* AlLa8 [I4/mmm, #139]: ML-DFT (r2SCAN) absorption cross section per particle volume (C_abs/V) for a small sphere immersed in water, 400 to 700 nm 13.3 μm²/μm³
* SrBN2 [R-3c, #167]: ML-DFT (r2SCAN) E 71 GPa
* Nb2TiAl [I4/mmm]: ML-DFT (r2SCAN) imaginary part of the dielectric function at 633 nm 25.9
* K2ThN6O18 [P2_1/c, #14]: ML-DFT (r2SCAN) Poisson ratio 0.294